Properties predicted by machine learning for known or invented materials.

When the VSe2/1L ZrSe3 junction is calculated with ML-r²SCAN+rVV10, the work of separation without relaxation is 0.30 J/m².
We ran ML-r²SCAN+rVV10 on the Mo(110)/1L HfS2 junction and found that its work of separation without relaxation is 2.07 J/m².
We ran ML-r²SCAN+rVV10 on the VS2/1L MoSSe (S side down) junction and found that its work of separation without relaxation is 0.34 J/m².
We ran ML-r²SCAN+rVV10 on the Ni(110)/1L HfSe2 junction and found that its work of separation without relaxation is 1.41 J/m².
When monolayer BiOBr on Sn(101) is calculated with ML-r²SCAN+rVV10, the work of separation without relaxation is 0.26 J/m².
When the Ir(111)/1L MoSSe (Se side down) junction is calculated with ML-r²SCAN+rVV10, the work of separation without relaxation is 1.17 J/m².
We ran ML-r²SCAN+rVV10 on the Zn(0001)/1L HfS2 junction and found that its work of separation without relaxation is 0.47 J/m².
When the Ti3C2Cl2/1L SnSe junction is calculated with ML-r²SCAN+rVV10, the work of separation without relaxation is 0.28 J/m².
We ran ML-r²SCAN+rVV10 on the Ru(10-10)/1L TiS3 junction and found that its work of separation without relaxation is 4.37 J/m².
When the NbS2/1L HfSe2 junction is calculated with ML-r²SCAN+rVV10, the work of separation without relaxation is 0.27 J/m².
We ran ML-r²SCAN+rVV10 on the Hf(10-10)/1L WSi2N4 junction and found that its work of separation without relaxation is 0.65 J/m².
We ran ML-r²SCAN+rVV10 on the Cu(110)/1L WSSe (S side down) junction and found that its work of separation without relaxation is 1.00 J/m².